Values estimated by a neural network for known or invented materials

CaBi2TiO6 (space group R3) by ML-r²SCAN → maximum phonon gap 17 1/cm
MgMoO4 (space group R-3) by ML-r²SCAN → maximum phonon gap 324 1/cm
La6MgZn5 (space group Immm) by ML-r²SCAN → maximum phonon gap 12 1/cm
AuS2 (space group R3m) by ML-r2SCAN+rVV10 → maximum phonon gap 119 1/cm
Ce2GeO4Te (space group Pbcm) by ML-r2SCAN+U → maximum phonon gap 140 1/cm
Al7Zn14Ag7SeO28 (space group Cm) by ML-r²SCAN → maximum phonon gap 46 1/cm
Fr10Mg5Br8Cl12 (space group P2/c) by ML-r2SCAN+rVV10 → maximum phonon gap 48 1/cm
YbTi (space group Pm-3m) by ML-r²SCAN → maximum phonon gap 7 1/cm
Ti2GeO2 (space group Cmcm) by ML-r²SCAN → maximum phonon gap 13 1/cm
Cd3Bi2P4O16 (space group Pcca) by ML-r2SCAN+rVV10 → maximum phonon gap 219 1/cm
Ba3Fe3TaGe2O14 (space group P321) by ML-r2SCAN+U → maximum phonon gap 61 1/cm
Ca7Pt(BO3)6 (space group R-3) by ML-r²SCAN → maximum phonon gap 216 1/cm
S4H8SnN2O6 (space group P-1) by ML-r2SCAN+rVV10 → maximum phonon gap 1473 1/cm
Dy2O2(CN2) (space group P-3m1) by ML-r²SCAN → maximum phonon gap 731 1/cm
SnCoTi2O6 (space group P4_2mc) by ML-r2SCAN+U → maximum phonon gap 14 1/cm
Cu9Ir9RuW5 (space group P6_3mc) by ML-r²SCAN → maximum phonon gap 1 1/cm
Mn3Ta4 (space group I4/mmm) by ML-r²SCAN → maximum phonon gap 0 1/cm
Pu2TiNbRu4 (space group Amm2) by ML-r²SCAN → maximum phonon gap 1 1/cm
Ba2SrGe6Rh6 (space group I4/mmm) by ML-r²SCAN → maximum phonon gap 21 1/cm
LaRuSi (space group P4/nmm) by ML-r²SCAN → maximum phonon gap 83 1/cm
Ti4Co7Ir6 (space group Pm) by ML-r²SCAN → maximum phonon gap 3 1/cm
RbY3Ag2O6 (space group P3) by ML-r²SCAN → maximum phonon gap 22 1/cm
Hf6BiPbN4 (space group P4mm) by ML-r²SCAN → maximum phonon gap 160 1/cm
Ba3Ca3La2Cu6Pd3O21 (space group P-1) by ML-r²SCAN → maximum phonon gap 2 1/cm
Zr3Bi6Se5O10 (space group P1) by ML-r²SCAN → maximum phonon gap 28 1/cm
LiMgGa6Sb3As4 (space group P2_1) by ML-r²SCAN → maximum phonon gap 22 1/cm
LaPbIn2Te4 (space group P-3) by ML-r2SCAN+rVV10 → maximum phonon gap 8 1/cm
Ir(SO4)2 (space group C2/m) by ML-r2SCAN+rVV10 → maximum phonon gap 192 1/cm
Li2BeS2 (space group Ibam) by ML-r²SCAN → maximum phonon gap 21 1/cm
NaRuO(AsO4) (space group P-1) by ML-r2SCAN+U → maximum phonon gap 116 1/cm
Rb2PdF4 (space group I4/mmm) by ML-r²SCAN → maximum phonon gap 123 1/cm
AlSi2AsC7 (space group Pm) by ML-r²SCAN → maximum phonon gap 85 1/cm